Surrogate-model predictions

{"formula": "hexagonal Y5Si3(0001)/rhombohedral bismuth selenide (0001)", "xc": "ML-predicted r2SCAN+rVV10", "remark": "this method failed a lab check: work of separation", "work of separation [J/m²]": 2.23}
{"formula": "cubic indium monotelluride (100)/cubic gallium antimonide (100)", "xc": "ML-predicted r2SCAN+rVV10", "remark": "this method failed a lab check: work of separation", "work of separation [J/m²]": 0.71}